Machine-learning estimates, not calculations

With ML-r2SCAN+rVV10, we obtain for the 4H SiC(11-20)/BaSnF₆(10-10) [R-3] interface a work of separation (WoS) of 2.08 J m-2.
With ML-r2SCAN+rVV10, we obtain for the YbHg(111) [Pm-3m]/Cs(100) [Im-3m] interface a work of separation (WoS) of 0.82 J m-2.
Calculations on the TiRu(110) [Pm-3m]/BeF₂(10-11) [P3₁21] interface with ML-r2SCAN+rVV10 (remark: this method failed a lab check: work of separation) yield a work of separation (WoS) of 1.2 J m-2.
Calculations on the K₃OI(100) [Pm-3m]/MgWO₄(110) [P2/c] interface with ML-r2SCAN+rVV10 yield a work of separation (WoS) of 1.18 J m-2.
With ML-r2SCAN+rVV10, we obtain for the Ni₃Si(100) [Pm-3m]/Rh(111) [Fm-3m] interface a work of separation (WoS) of 5.28 J m-2.
Calculations on the Co(0001) [P6₃/mmc]/Ru₄Si₃(010) [Pnma] interface with ML-r2SCAN+rVV10 yield a work of separation (WoS) of 4.38 J m-2.
Calculations on Pm-3m TiIr3(111) on Pm-3m ZrRu(111) with ML-r2SCAN+rVV10 yield a work of separation (WoS) of 4.58 J m-2.
With ML-r2SCAN+rVV10, we obtain for the In(101) [I4/mmm]/CuSe₂(101) [Pnnm] interface a work of separation (WoS) of 0.87 J m-2.
Calculations on the AgI(110) [F-43m]/BaAl₂O₄(0001) [P6₃22] interface with ML-r2SCAN+rVV10 yield a work of separation (WoS) of 0.52 J m-2.
Calculations on the ZnSnSb₂(101) [I-42d]/MoTe₂(0001) [P6₃/mmc] interface with ML-r2SCAN+rVV10 yield a work of separation (WoS) of 0.23 J m-2.
Calculations on P42/nmc Nb4O5(201) on P6222 TaGe2(0001) with ML-r2SCAN+rVV10 yield a work of separation (WoS) of 1.9 J m-2.
Calculations on the HoHg(100) [Pm-3m]/BaHBr(001) [P4/nmm] interface with ML-r2SCAN+rVV10 (remark: this method failed a lab check: work of separation) yield a work of separation (WoS) of 0.6 J m-2.
With ML-r2SCAN+rVV10, we obtain for the Cu₂GeTe₃(010) [Imm2]/SrAgP(10-10) [P6₃/mmc] interface (remark: this method failed a lab check: work of separation) a work of separation (WoS) of 0.6 J m-2.
With ML-r2SCAN+rVV10, we obtain for Nb(110) deposited on SnO2-terminated cubic perovskite-type BaSnO₃(001) (remark: this method failed a lab check: a work of adhesion's change between two substrates) an interfacial cleavage energy of 3.46 J m-2.
With ML-r2SCAN+rVV10, we obtain for the Rh₂P(100) [Fm-3m]/MgCu₂(100) [Fd-3m] interface a work of separation (WoS) of 3.45 J m-2.
Calculations on the Y₂BiO₂(001) [I4/mmm]/ZrSe₃(001) [P2₁/m] interface with ML-r2SCAN+rVV10 (remark: this method failed a lab check: work of separation) yield a work of separation (WoS) of 2.32 J m-2.
With ML-r2SCAN+rVV10, we obtain for TiN(001) deposited on Ti-terminated Mn5Si3-type Ti₅Si₃(0001) (remark: this method has passed no lab check, and failed one on pairs that react) an interfacial cleavage energy of 2.24 J m-2.
Calculations on the Pr₂O₂Te(103) [I4/mmm]/LiZnP(110) [F-43m] interface with ML-r2SCAN+rVV10 yield a work of separation (WoS) of 0.85 J m-2.
Calculations on R-3c NaNO3(11-20) on R3m MoS2(0001) with ML-r2SCAN+rVV10 yield a work of separation (WoS) of 0.21 J m-2.
With ML-r2SCAN+rVV10, we obtain for the BaSnF₆(11-20) [R-3]/LuNbO₄(22-1) [C2/c] interface a work of separation (WoS) of 1.12 J m-2.
With ML-r2SCAN+rVV10, we obtain for the NdGa₂(0001) [P6/mmm]/ZrRu(110) [Pm-3m] interface a work of separation (WoS) of 3.22 J m-2.
Calculations on P6/mmm ThIr5(0001) on P42/mnm IrO2(101) with ML-r2SCAN+rVV10 yield a work of separation (WoS) of 3.96 J m-2.
With ML-r2SCAN+rVV10, we obtain for the CoSn₂(100) [I4/mcm]/Bi(01-12) [R-3m] interface a work of separation (WoS) of 0.88 J m-2.
With ML-r2SCAN+rVV10, we obtain for the TiAl(110) [P4/mmm]/MgTe₂(110) [Pa-3] interface (remark: this method failed a lab check: work of separation) a work of separation (WoS) of 1.84 J m-2.